Estimates, from a fitted model

For each compound: ML-estimated volume per atom [Å³]; ML-estimated indentation hardness [GPa]
KSi2BH2O7, 11.5 4.82
TlH9Cl3N3, 12.8 0.57
K3MnGe3H2O10, 14.5 3.24
Er5Co2In4 (Pbam), 23 4.03
Cd3Te2Br2, 31 0.75
V6H2F2IN, 11.9 6.6
TlV3S2O12, 13.0 4.85
FeH6BrO4, 10.8 1.58
SnGeSe3, 27 1.14
C26H31Ge, 9.6 1.73
BaSnTe4Ni, 32 1.64
Sr3Sn2P4, 27 3.68
SrCrTeO6, 13.5 6.3
CuPbCl5, 26 0.77
Cs2Ho2Cd2SiO8, 16.3 5.3
AgBiNb2S7, 21 2.10
Na6TaC2Cl3O2, 18.1 2.33
Ce2RhC2, 17.5 6.3
B2N2SrTi14, 15.4 8.0
TiAg4P3, 17.4 2.67
Rb2AgBr3 (Pnma), 35 0.265
GdRu5C17O16, 16.6 4.51
BaNa2MnV2O8 (P-3), 13.6 3.71
KB4MnO6F3, 11.8 4.57
Ca2Mg2Co2Si3, 18.4 6.2
K5CaClO4, 21 1.54
Ca3Gd3B2N7, 14.6 7.0
Co3Bi14, 28 1.19
Ba4TiN4, 22 4.24
CsC2N3, 20 1.90
BiRu (P4/mmm), 21 2.38
Mn0.3Fe0.7Sb2O4F0.49, 15.4 3.05